Estimates, from a fitted model

# ML-estimated phonon thermal conductivity [W/(m K)]; ML-estimated Debye characteristic temperature [kelvin]; ML-estimated formation enthalpy [eV atom⁻¹]; ML-estimated melting temperature T_m [K]
F6OSr4: 2.63, 368, -4.00, 1787
RuGe0.19Sb2Te0.81: 1.31, 249, -0.29, 1200
Mg2.95Zn0.05Sb1.5Bi0.49Te0.01: 0.76, 206, -0.46, 1183
silver neodymium telluride (AgNdTe2): 0.80, 185, -1.10, 1387
Pt-Al-Ru compound PtAlRu2 [Fm-3m]: 8.4, 356, -0.41, 2033
AlMgNaPSb: 2.34, 288, -0.59, 1219
GeSb2Se4: 0.57, 204, -0.29, 867
HfPRh [F-43m]: 12.4, 371, -1.29, 2227
neodymium iron ruthenium antimonide (Nd0.85Fe3.98Ru0.02Sb12): 1.22, 302, -0.20, 1185
ReTe0.96O0.04S: 12.6, 253, -0.43, 1623
Ge4PbTe7: 0.66, 155, -0.18, 769
calcium iron osmium antimonide (Ca0.92Fe0.15Os3.85Sb12.04): 1.63, 265, -0.19, 1409
SrKSb: 1.21, 201, -0.90, 1344
Sr0.188Ca0.752Fe4Sb12.08: 1.54, 292, -0.19, 1117
Ho2Te3: 1.78, 193, -1.56, 1831
copper bismuth selenide (CuBiSe2): 1.16, 183, -0.31, 921